These calculated values have been blurred a little, so none is exact

tetragonal ZrO2, diffusion of interstitial Si, q=+4 by approximate r²SCAN (remark: The lowest form's or the saddle's largest moves, in the smaller cell and then in HSE06, add up to over 0.8 Å, so HSE06's value is less sure) => 3D migration barrier 2.53 eV
wurtzite GaN, diffusion of interstitial Ta, q=+3 by approximate r²SCAN (remark: In r2SCAN a form with the displaced host atom further from the guest, or the host further rearranged, lies up to 0.2 eV below the lowest compact form) => migration barrier in the (0 0 1) plane 1.81 eV
rutile GeO2, diffusion of interstitial As, q=+5 by approximate r²SCAN => energy barrier for migration along [1 0 0] 1.4 eV
monoclinic HfO2, diffusion of interstitial Cu, q=+2, unpaired electrons: 1 by approximate r²SCAN => 3D migration barrier 3.44 eV